Estimates for ideal, clean interfaces

Formula & Theory & Remark & Work of separation [J m⁻²] \\
\hline
Sc(0001) on FeB-structured ZrSi(210) & estimated r2SCAN+rVV10 & this method has passed no lab check, and failed one on pairs that react & 3.21 \\
ZnGa$_2$O$_4$(100) on a SiC(100) [F$\bar{4}$3m] substrate & estimated r2SCAN+rVV10 & - & 5.38 \\
Zr(10$\bar{1}$0) on a Nb$_5$B$_6$(010) substrate & estimated r2SCAN+rVV10 & - & 4.72 \\
Rh$_2$O$_3$(100) on an Ar(100) substrate & estimated r2SCAN+rVV10 & - & 0.3 \\
Fm-3m YSe(100) on P63/mmc RhTe(10-10) & estimated r2SCAN+rVV10 & - & 1.39 \\
IrSi(010) on a TaC(100) substrate & estimated r2SCAN+rVV10 & - & 2.48 \\
Fd-3m Ge(110) on I-4 ZnIn2Se4(100) & estimated r2SCAN+rVV10 & - & 1.02 \\
Co$_2$B(110) on a Sb$_2$TeSe$_2$(0001) substrate & estimated r2SCAN+rVV10 & this method failed a lab check: work of separation & 2.06 \\
Ag(111) on CrB-structured NbB(010) & estimated r2SCAN+rVV10 & this method has passed no lab check, and failed one on pairs that react & 2.85 \\
AgMg(110) on Pt-terminated delafossite-structured PtCoO$_2$(0001) & estimated r2SCAN+rVV10 & this method has passed no lab check, and failed one on pairs that react & 4.3 \\
Zr$_3$Al$_3$C$_5$(0001) on a W$_2$C(101) substrate & estimated r2SCAN+rVV10 & - & 3.58 \\
V(100) on a NbRu(110) substrate & estimated r2SCAN+rVV10 & - & 4.91 \\
Co$_2$MnGe(100) on a cubic TaN(100) substrate & estimated r2SCAN+rVV10 & - & 3.37 \\
V(110) on B-terminated aluminium diboride-structured NbB$_2$(0001) & estimated r2SCAN+rVV10 & this method has passed no lab check, and failed one on pairs that react & 6.03 \\
PtCoO$_2$(0001) on a Ti$_2$AlN(0001) substrate & estimated r2SCAN+rVV10 & - & 7.86 \\
I4/mmm WSi2(101) on Cmcm Pd3S(111) & estimated r2SCAN+rVV10 & - & 3.52 \\
ZrSiSe(001) on a CrN(100) substrate & estimated r2SCAN+rVV10 & this method failed a lab check: work of separation & 0.67 \\
ZnGeAs$_2$(100) on a LaSF(001) substrate & estimated r2SCAN+rVV10 & - & 0.87 \\
Na$_3$Sb(10$\bar{1}$0) on a ZnSb$_2$O$_6$(101) substrate & estimated r2SCAN+rVV10 & - & 1.33 \\
R-3m Ba3V2O8(0001) on Cm ScAl3N4(010) [wurtzite (11-20)] & estimated r2SCAN+rVV10 & - & 0.82 \\
bcc W(100) on an ErMg(111) substrate & estimated r2SCAN+rVV10 & - & 3.62 \\
ScPt$_3$(100) on a Cu$_2$ZnSnS$_4$(001) substrate & estimated r2SCAN+rVV10 & this method failed a lab check: work of separation & 2.23 \\
F-43m ScPtSb(110) on P4/nmm CaHBr(001) & estimated r2SCAN+rVV10 & - & 0.35 \\
P-421c Pd4S(100) on Cmcm Ca3VN3(010) & estimated r2SCAN+rVV10 & this method failed a lab check: work of separation & 1.94 \\
TiRu(110) on an YAlO$_3$(001) substrate & estimated r2SCAN+rVV10 & this method failed a lab check: work of separation & 2.53 \\
Pm-3m LaCd(100) on I4/mcm TiSb2(101) & estimated r2SCAN+rVV10 & - & 2.22 \\
I41/amd Mo2N(100) on Cmcm ScGe2(021) & estimated r2SCAN+rVV10 & - & 2.67 \\
I41/amd YSi2(001) on P63/mmc Hf(0001) & estimated r2SCAN+rVV10 & - & 3.88 \\
InSe(0001) [P6$_3$/mmc] on a cubic ZrO$_2$(111) substrate & estimated r2SCAN+rVV10 & - & 0.27 \\
KLaO$_2$(10$\bar{1}$4) on a KBrO$_3$(11$\bar{2}$0) substrate & estimated r2SCAN+rVV10 & - & 0.58 \\
CuPd(110) on Ti-terminated orthorhombic perovskite-structured CaTiO$_3$(010) & estimated r2SCAN+rVV10 & this method failed a lab check: a work of adhesion's change between two substrates & 1.27 \\
Mo$_2$N(100) on a Sn(110) substrate & estimated r2SCAN+rVV10 & - & 2.07 \\